1. Mg2Ti3O8 (P63mc), interstitial O: ML-hybrid DFT (HSE06) (remark: further charges may be stable) acceptor ionization energy (0/−) 2.88 eV
2. Na$_{6}$ZnS$_{4}$ (P6$_{3}$mc): ML-DFT (r2SCAN) E$_{form}$ -1.24 eV per atom